Estimated by a model fitted to DFT

At the ML-estimated r²SCAN+rVV10 level, the cubic SrMg(100)/cubic GaSb(100) interface (remark: this method failed a lab check: work of separation) shows a work of separation per unit area of 2.18 J m⁻².
At the ML-estimated r²SCAN+rVV10 level, the hexagonal perovskite Ba5Nb4O15(0001)/foordite SnNb2O6(100) interface shows a work of separation per unit area of 0.67 J m⁻².
At the ML-estimated r²SCAN+rVV10 level, the α-Ta(110)/M'-type GdTaO4(010) interface (remark: this method failed a lab check: work of separation) shows a work of separation per unit area of 1.88 J m⁻².
At the ML-estimated r²SCAN+rVV10 level, the L12 Ni3Si(110)/tetragonal Ni2B(211) interface shows a work of separation per unit area of 4.4 J m⁻².
According to ML-estimated r²SCAN+rVV10, the rhombohedral Ti2O3(0001)/body-centered cubic V(110) interface has a work of separation per unit area of 2.79 J m⁻².
According to ML-estimated r²SCAN+rVV10, P63/mmc SrAgP(10-12) on C2/c CaAl4O7(100) has a work of separation per unit area of 1.06 J m⁻².
At the ML-estimated r²SCAN+rVV10 level, the monoclinic TaSe3(10-1)/L21 Co2MnSn(111) interface shows a work of separation per unit area of 1.82 J m⁻².
At the ML-estimated r²SCAN+rVV10 level, the rhombohedral Ni3S2(01-12)/cubic TiC(100) interface shows a work of separation per unit area of 2.59 J m⁻².
At the ML-estimated r²SCAN+rVV10 level, the hexagonal Ru(0001)/CuAu-type NbIr(110) interface shows a work of separation per unit area of 5.52 J m⁻².
At the ML-estimated r²SCAN+rVV10 level, the cubic Pd13Te3(100)/TiO2(100) (P42/mnm) interface (remark: this method failed a lab check: work of separation) shows a work of separation per unit area of 0.92 J m⁻².
According to ML-estimated r²SCAN+rVV10, the monoclinic TaS3(10-2)/tetragonal Sn(101) interface has a work of separation per unit area of 0.34 J m⁻².
At the ML-estimated r²SCAN+rVV10 level, the tetragonal Ti5Te4(100)/cubic ThN(100) interface shows a work of separation per unit area of 0.77 J m⁻².
According to ML-estimated r²SCAN+rVV10, the CsCl-type HoRh(110)/TiAl3-type NbGa3(101) interface has a work of separation per unit area of 2.98 J m⁻².
According to ML-estimated r²SCAN+rVV10, the trigonal TiSe2(0001)/D8m V5Si3(101) interface has a work of separation per unit area of 1.87 J m⁻².
At the ML-estimated r²SCAN+rVV10 level, I4/mcm Hf2Si(101) on Fm-3m CaSe(100) (remark: this method failed a lab check: work of separation) shows a work of separation per unit area of 1.23 J m⁻².
At the ML-estimated r²SCAN+rVV10 level, the α-Al(110)/orthorhombic V2B3(111) interface shows a work of separation per unit area of 2.62 J m⁻².
According to ML-estimated r²SCAN+rVV10, R-3m Bi4Se3(0001) on Pm-3m ZrIr3(111) has a work of separation per unit area of 2.18 J m⁻².
According to ML-estimated r²SCAN+rVV10, the WC-type ZrTe(10-11)/cubic AlSb(110) interface (remark: this method failed a lab check: work of separation) has a work of separation per unit area of 1.43 J m⁻².
According to ML-estimated r²SCAN+rVV10, the face-centered cubic Pt(100)/hexagonal Be(10-10) interface has a work of separation per unit area of 5.34 J m⁻².
At the ML-estimated r²SCAN+rVV10 level, the fluorite-type PtIn2(110)/orthorhombic Ag2GeS3(100) interface (remark: this method failed a lab check: work of separation) shows a work of separation per unit area of 0.79 J m⁻².
At the ML-estimated r²SCAN+rVV10 level, the cubic LaPt2(111)/orthorhombic Cr3C2(001) interface shows a work of separation per unit area of 3.02 J m⁻².
At the ML-estimated r²SCAN+rVV10 level, the cubic YMg(100)/monoclinic InTaO4(110) interface (remark: this method failed a lab check: work of separation) shows a work of separation per unit area of 3.31 J m⁻².
At the ML-estimated r²SCAN+rVV10 level, Im-3m Na(100) on R-3m RbLuSe2(0001) (remark: this method failed a lab check: work of separation) shows a work of separation per unit area of 0.47 J m⁻².
At the ML-estimated r²SCAN+rVV10 level, the orthorhombic TaNi3(100)/cubic Mg2Ge(111) interface (remark: this method failed a lab check: work of separation) shows a work of separation per unit area of 2.03 J m⁻².
At the ML-estimated r²SCAN+rVV10 level, the trigonal MgAl2C2(10-11)/orthorhombic Ag3PS4(100) interface shows a work of separation per unit area of 1.18 J m⁻².
According to ML-estimated r²SCAN+rVV10, the hexagonal Ho(0001)/orthorhombic FeAl6(001) interface has a work of separation per unit area of 3.12 J m⁻².
According to ML-estimated r²SCAN+rVV10, the cubic Mo3Ga(100)/cubic SrTe(100) interface (remark: this method failed a lab check: work of separation) has a work of separation per unit area of 1.58 J m⁻².
At the ML-estimated r²SCAN+rVV10 level, Cmcm BaPd(010) on P42/mnm MgF2(101) (remark: this method failed a lab check: work of separation) shows a work of separation per unit area of 0.54 J m⁻².
According to ML-estimated r²SCAN+rVV10, the cubic YPd3(111)/cubic LaPb3(110) interface has a work of separation per unit area of 2.16 J m⁻².
At the ML-estimated r²SCAN+rVV10 level, Fm-3m HoTe(100) on P4/nmm CaHI(001) (remark: this method failed a lab check: work of separation) shows a work of separation per unit area of 0.24 J m⁻².
At the ML-estimated r²SCAN+rVV10 level, Fm-3m K2SiF6(111) on R-3 ZnSnF6(01-12) shows a work of separation per unit area of 0.25 J m⁻².
At the ML-estimated r²SCAN+rVV10 level, the monoclinic TaS3(10-2)/body-centered cubic Nb(100) interface shows a work of separation per unit area of 3.37 J m⁻².